According to ML-r2SCAN+rVV10 with HSE06 band edges, cubic Cu₃Au(110) on trigonal Te(10-10), lattice match 2 (remark: this method failed a lab check) has a φBn of 0.2 eV.
At the ML-r2SCAN level, LiScNb₄GeO₁₄ (#2) shows a bulk modulus of 137 GPa.
According to ML-r2SCAN+rVV10, TiN(001)/rutile-structured SnO₂(110) (remark: this method failed a lab check) has a work of interfacial separation per unit area of 1.7 J/m2.
According to ML-r2SCAN+U and HSE06, KCeCr₂O₈ (#164) has a high-frequency dielectric constant ε∞ of 3.3.
According to ML-r2SCAN+rVV10 with HSE06 band edges, a Pt(111) contact to 1L antimonene (remark: this method failed a lab check) has a φBn of 1.0 eV.
According to ML-HSE06, K2ZnO2 (Ibam) has a high-frequency dielectric constant ε∞ of 2.9.
According to ML-r2SCAN+U, CaFeSn(AsO₄)₃ (#161) (T = 300 K) has a kL (no isotope scattering) of 1.8 W m-1 K-1.
According to ML-r2SCAN, Ba4PbBi2 (I-42d) has a shear elastic modulus of 14 GPa.
According to ML-r2SCAN+rVV10, Ag6HCl5 (C2/m) has a valence-band hole effective mass of 1.1 m₀.
At the ML-r2SCAN level, V2Ru3Pt3 (Pmmm) shows a shear elastic modulus of 171 GPa.
At the ML-HSE06 level, SmSbSiO₆ (#188) (remark: 4f levels left out) shows a predicted bandgap of 5.7 eV.
According to ML-r2SCAN+rVV10, orthorhombic Pd₇Se₄(010)/hexagonal ZnO(11-20) (remark: this method failed a lab check) has an interface separation energy of 1.2 J/m2.
At the ML-HSE06 level, the Na₂C₂O₇ (110) surface (#12) (from the bulk band edges) shows an IP of 7.8 eV.
According to ML-r2SCAN, Ca₃Pd₆Sn₂ (#146) has a bulk modulus of 83 GPa.
According to ML-r2SCAN+rVV10, melt-quenched amorphous Zr₀.₆₂Si₀.₁₈Al₀.₁₅Hf₀.₀₅O₁.₉₃ (remark: a learned potential made the glass) has a mass density ρm of 4.9 g/cm^3.
At the ML-r2SCAN level, RbCu₂Sb₂ (#139) shows a bulk modulus of 38 GPa.
According to ML-r2SCAN with HSE06 band edges, AlSb(001) contacted by WRh₃ (remark: this method failed a lab check) has a φBn of 1.1 eV.
According to an ML model of a dielectric-dependent hybrid + spin-orbit coupling, the PbGeO₃–CaSn₀.₅Ge₀.₅O₃ heterointerface, strained to KNbO₃ (001) (remark: this method failed a lab check) has a CBO (CaSn₀.₅Ge₀.₅O₃ − PbGeO₃) of 2.2 eV.
According to ML-r2SCAN+rVV10 with HSE06 band edges, the cubic KF(100)/cubic BeS(110) heterojunction has a VBO (KF − BeS) of -1.3 eV.
At the ML-r2SCAN level, the Mg₄₆N₃₁H₃ (11-2) surface (#1) (from the bulk band edges) shows an IP of 3.6 eV.
At the ML-r2SCAN with hybrid band edges level, the Ge₀.₇Si₀.₃O₂/1L WSe₂ heterojunction (remark: a learned potential made the glass; this method failed a lab check) shows a conduction band offset (CBO, Ge₀.₇Si₀.₃O₂ relative to WSe₂) of 0.5 eV.
According to ML-HSE06, melt-quenched amorphous Si₀.₉₅Y₀.₀₅O₁.₉₈ (remark: a learned potential made the glass) has a predicted band gap (tail states included) of 6.3 eV.
According to an ML model of a dielectric-dependent hybrid + spin-orbit coupling, NaTa0.5Nb0.5O3/PbTiO3 on KTaO3(001) (remark: this method failed a lab check) has a CBO (PbTiO₃ − NaTa₀.₅Nb₀.₅O₃) of -0.1 eV.
At the ML-r2SCAN, averaged at 300 K, over all directions level, SrCa2U3O12 (R-3m) shows an average hole effective mass of 2.6 m₀.
At the ML-r2SCAN level, the SrC₂ (11-2) surface (#15) (from the bulk band edges) shows an IP of 5.1 eV.
According to ML-r2SCAN+rVV10, bilayer AlSiS3 (remark: this method failed a lab check) has a separation work of 0.25 J/m2.
At the ML-r2SCAN level, Nb₄Ir₃Pt (#10) shows a plasma frequency of 6.4 eV.
According to ML-r2SCAN, TaAl₂InSnO₈ (#58) has a shear elastic modulus of 55 GPa.
According to ML-r2SCAN, Sr₆CoS₂ (#189) has a shear elastic modulus of 16 GPa.
According to ML-r2SCAN+rVV10 with HSE06 band edges, Ni(001) on SiC(11−20) (4H structure) has a φBn of 1.6 eV.
According to an ML model of the study of adsorption in HSE06 (starting from r2SCAN's structures), the (105) surface of Sr2ZnP2 (I4/mmm) has a H adsorption energy (HSE06) of 0.2 eV.
According to ML-r2SCAN, nickel dissolved at low concentration in fcc Ag has an enthalpy of dissolution of the solute from its elemental form of 0.9 eV.